Crystal  Space group  Theory  ρ(300 K) [micro-ohm cm]
Hf₄ZrP₅  R3̄m, #166  ML-DFT (r2SCAN)  24.9